Estimates, from a fitted model

Table. ML-estimated highest phonon frequency [cm⁻¹].
Cd<sub>0.25</sub>Sr<sub>0.75</sub>CO<sub>3</sub> is 1532
K<sub>12</sub>Ba<sub>4</sub>MnNi<sub>2</sub>O<sub>13</sub> is 580
Cd2Ni(YO3)2 is 666
SiC<sub>0.95</sub>Ge<sub>0.05</sub> is 881
Sr<sub>5</sub>Li<sub>3</sub>BrO<sub>9</sub> (No. 20) is 623
TlSn<sub>2</sub>F<sub>9</sub> is 635
NaNiC<sub>2</sub> is 1788
S<sub>13</sub>Ir<sub>0.1</sub>C<sub>1.9</sub> is 1419